{"formula": "Sb2AsS2", "sg": "C2/m, No. 12", "case": "point defect K(i)", "xc": "an ML model of the study of a defect (r2SCAN+rVV10, against HSE06's band edges)", "remark": "further charges may be stable", "defect formation enthalpy at mid-gap E_F under the growth conditions most favourable to the defect [eV]": 3.13}
{"formula": "C10H9BrO3", "sg": "P21, No. 4", "case": "point defect Se(Br)", "xc": "an ML model of the study of a defect (r2SCAN+rVV10, against HSE06's band edges, with one trapped carrier's self-interaction removed)", "remark": "further charges may be stable", "defect formation enthalpy at mid-gap E_F under the growth conditions most favourable to the defect [eV]": 1.17}
{"formula": "Ca2Si3O8", "sg": "C2/m", "case": "Si on Ca's site, in the growth that favours it most", "xc": "ML-r2SCAN with HSE06 band edges", "remark": "further charges may be stable", "formation energy with the Fermi level at midgap [eV]": 2.27}
{"formula": "Be2GeSiP4", "sg": "I-4, No. 82", "case": "point defect Al(Si), under the most favorable growth conditions for the defect", "xc": "ML-r2SCAN with HSE06 band edges", "remark": "further charges may be stable", "formation energy with the Fermi level at midgap [eV]": 0.33}
{"formula": "sillenite Bi12GeO20", "case": "point defect Bi(Ge), under the most favorable growth conditions for the defect", "xc": "ML-r2SCAN with HSE06 band edges", "remark": "further charges may be stable", "formation energy with the Fermi level at midgap [eV]": 0.85}
{"formula": "CaBi6V4O20", "sg": "P-1, No. 2", "case": "point defect Nb(V), under the most favorable growth conditions for the defect", "xc": "ML-r2SCAN with HSE06 band edges", "remark": "further charges may be stable", "formation energy with the Fermi level at midgap [eV]": 0.93}
{"formula": "C6H6Br2O3", "sg": "Fmm2", "case": "Cl on O's site, in the growth that favours it most", "xc": "ML-r2SCAN with HSE06 band edges", "remark": "further charges may be stable", "formation energy with the Fermi level at midgap [eV]": 2.23}
{"formula": "Ba4CaTi5O15", "sg": "Cm, No. 8", "case": "point defect Al(Ti), under the most favorable growth conditions for the defect", "xc": "ML-r2SCAN with HSE06 band edges", "remark": "further charges may be stable", "formation energy with the Fermi level at midgap [eV]": 0.23}
{"formula": "Sr2Al2O5", "sg": "Ima2, No. 46", "case": "point defect Pd(Al)", "xc": "an ML model of the study of a defect (r2SCAN, against HSE06's band edges)", "remark": "further charges may be stable", "defect formation enthalpy at mid-gap E_F under the growth conditions most favourable to the defect [eV]": 0.34}
{"formula": "Zn2Si2SbAs3", "sg": "C2, No. 5", "case": "point defect Al(Si)", "xc": "an ML model of the study of a defect (r2SCAN, against HSE06's band edges)", "remark": "further charges may be stable", "defect formation enthalpy at mid-gap E_F under the growth conditions most favourable to the defect [eV]": -0.09}
{"formula": "WMoS4", "sg": "P-6m2, No. 187", "case": "point defect N(S), under the most favorable growth conditions for the defect", "xc": "ML-r2SCAN+rVV10 with HSE06 band edges", "remark": "further charges may be stable", "formation energy with the Fermi level at midgap [eV]": 1.04}
{"formula": "Tl4PbO4", "sg": "P-1, No. 2", "case": "point defect V(O), under the most favorable growth conditions for the defect", "xc": "ML-r2SCAN with HSE06 band edges", "remark": "further charges may be stable", "formation energy with the Fermi level at midgap [eV]": 0.29}
{"formula": "BiAl5Be2O11", "sg": "No. 63", "case": "antisite aluminum on the bismuth sublattice, in the growth that favours it most", "xc": "ML-r2SCAN with HSE06 band edges", "remark": "further charges may be stable", "formation energy with the Fermi level at midgap [eV]": 2.34}
{"formula": "beryllium sulfide", "sg": "F-43m, No. 216", "case": "point defect N(S), under the most favorable growth conditions for the defect", "xc": "ML-r2SCAN with HSE06 band edges", "remark": "further charges may be stable", "formation energy with the Fermi level at midgap [eV]": 1.12}
{"formula": "Cu2ZnGeTe3S", "sg": "Cm, No. 8", "case": "point defect N(S), under the most favorable growth conditions for the defect", "xc": "ML-r2SCAN+rVV10 with HSE06 band edges", "remark": "further charges may be stable", "formation energy with the Fermi level at midgap [eV]": 2.12}
{"formula": "SiB2CP2", "sg": "Cmc21, No. 36", "case": "point defect H(i)", "xc": "an ML model of the study of a defect (r2SCAN, against HSE06's band edges)", "remark": "further charges may be stable", "defect formation enthalpy at mid-gap E_F under the growth conditions most favourable to the defect [eV]": 2.49}
{"formula": "CdZnTe2", "sg": "R3m, No. 160", "case": "point defect In(Te)", "xc": "an ML model of the study of a defect (r2SCAN, against HSE06's band edges)", "remark": "further charges may be stable", "defect formation enthalpy at mid-gap E_F under the growth conditions most favourable to the defect [eV]": 2.00}
{"formula": "cadmium tin phosphide", "sg": "I-42d, No. 122", "case": "point defect Cu(i), under the most favorable growth conditions for the defect", "xc": "ML-r2SCAN+rVV10 with HSE06 band edges", "remark": "further charges may be stable", "formation energy with the Fermi level at midgap [eV]": 1.06}
{"formula": "YIn3S4", "sg": "Cc, No. 9", "case": "point defect H(i)", "xc": "an ML model of the study of a defect (r2SCAN+rVV10, against HSE06's band edges)", "remark": "further charges may be stable", "defect formation enthalpy at mid-gap E_F under the growth conditions most favourable to the defect [eV]": 1.09}
{"formula": "CsCd2AlTe4", "sg": "P3121, No. 152", "case": "point defect Ba(Cs), under the most favorable growth conditions for the defect", "xc": "ML-r2SCAN with HSE06 band edges", "remark": "further charges may be stable", "formation energy with the Fermi level at midgap [eV]": 0.40}
{"formula": "magnesium oxide", "sg": "Fm-3m, No. 225", "case": "point defect Cl(O), under the most favorable growth conditions for the defect", "xc": "ML-r2SCAN with HSE06 band edges", "remark": "further charges may be stable", "formation energy with the Fermi level at midgap [eV]": 1.83}
{"formula": "GaAlP2", "sg": "I-42d, No. 122", "case": "point defect Ba(Ga), under the most favorable growth conditions for the defect", "xc": "ML-r2SCAN with HSE06 band edges", "remark": "further charges may be stable", "formation energy with the Fermi level at midgap [eV]": 3.94}
{"formula": "BaMg2Si2O7", "sg": "Cmcm, No. 63", "case": "point defect V(Ba), under the most favorable growth conditions for the defect", "xc": "ML-r2SCAN with HSE06 band edges", "remark": "further charges may be stable", "formation energy with the Fermi level at midgap [eV]": 1.72}
{"formula": "strontium gallium tantalate", "sg": "I4/m, No. 87", "case": "point defect C(O), under the most favorable growth conditions for the defect", "xc": "ML-r2SCAN with HSE06 band edges", "remark": "further charges may be stable", "formation energy with the Fermi level at midgap [eV]": 3.95}